{"formula": "YMgScF8", "sg": "P212121", "case": "at 300 K", "xc": "ML-DFT-r2SCAN", "lattice part of the thermal conductivity along c [W m-1 K-1]": 2.20}
{"formula": "Mg3MoNi9P6Sn", "sg": "#187", "xc": "ML-DFT-r2SCAN", "mean vibrational frequency [1/cm]": 226}
{"formula": "N2S2Y2Zr", "sg": "#139", "xc": "ML-r2SCAN with spin–orbit coupling", "spin-orbit-induced spin splitting in the conduction band [meV]": 0.0}
{"formula": "CaMoO12Pb3Ti3", "sg": "#148", "xc": "ML-r2SCAN+U+rVV10 shifted to the HSE06 gap", "Δn (long-wavelength limit)": 0.073}